orthorhombic Ir1 Nb1 Rh2 Si1 in #44 by ML-DFT-r2SCAN → bulk modulus 264 GPa